## amorphous ZrO2 with a La overlayer
ML-r2SCAN results
remark: a learned potential made the glass
unrelaxed work of adhesion: 3.9 J/m²

## amorphous HfO2 with a Ni3Ir overlayer, with 2 O/nm² at the interface
ML-r2SCAN results
remark: a learned potential made the glass
unrelaxed work of adhesion: 2.3 J/m²

## amorphous Al2O3 with a Fe3Zr overlayer
ML-r2SCAN results
remark: a learned potential made the glass
unrelaxed work of adhesion: 2.9 J/m²

## amorphous SiO2 with a Ta3Mg overlayer
ML-r2SCAN results
remark: a learned potential made the glass
unrelaxed work of adhesion: 1.6 J/m²

## amorphous HfO2 with a crystalline ReWC2 overlayer
ML-r2SCAN results
remark: a learned potential made the glass
unrelaxed work of adhesion: 1.7 J/m²

## Cr3Ta on amorphous Al2O3
ML-r2SCAN results
remark: a learned potential made the glass
unrelaxed work of adhesion: 2.7 J/m²

## amorphous Al2O3 with a PbTa overlayer, with 2 O/nm² at the interface
ML-r2SCAN results
remark: a learned potential made the glass
unrelaxed work of adhesion: 1.0 J/m²

## largely disordered PbTi on amorphous ZrO2
ML-r2SCAN results
remark: a learned potential made the glass
unrelaxed work of adhesion: 1.9 J/m²

## amorphous HfO2 with a Co3Ta overlayer
ML-r2SCAN results
remark: a learned potential made the glass
unrelaxed work of adhesion: 2.7 J/m²

## amorphous HfO2 with a crystalline CoZrN2 overlayer
ML-r2SCAN results
remark: a learned potential made the glass
unrelaxed work of adhesion: 2.2 J/m²

## Ti3Al on amorphous HfO2 with 2 O/nm² between them
ML-r2SCAN results
remark: a learned potential made the glass
unrelaxed work of adhesion: 3.8 J/m²

## amorphous HfO2 with a Nb3Zn overlayer
ML-r2SCAN results
remark: a learned potential made the glass
unrelaxed work of adhesion: 2.2 J/m²

## amorphous HfO2 with a largely disordered CaRu overlayer, with 4.5 O/nm² at the interface
ML-r2SCAN results
remark: a learned potential made the glass
unrelaxed work of adhesion: 3.4 J/m²

## amorphous HfO2 with a Rh3Be overlayer
ML-r2SCAN results
remark: a learned potential made the glass
unrelaxed work of adhesion: 2.3 J/m²

## amorphous SiO2 with a Ca3Ag overlayer
ML-r2SCAN results
remark: a learned potential made the glass
unrelaxed work of adhesion: 2.9 J/m²

## amorphous HfSiO4 with an Ir3Ti overlayer
ML-r2SCAN results
remark: a learned potential made the glass
unrelaxed work of adhesion: 1.5 J/m²